Predictions of a model fitted to DFT for materials that may not exist

- trigonal BaCa2S3 (space group P-3m1, no. 164): ML-r2SCAN+rVV10 (remark: without LO-TO splitting) top zone-centre optical mode 305 cm⁻¹
- trigonal HfScCr3Se7S (space group P3, no. 143): ML-DFT-r2SCAN (remark: without LO-TO splitting) top zone-centre optical mode 326 cm⁻¹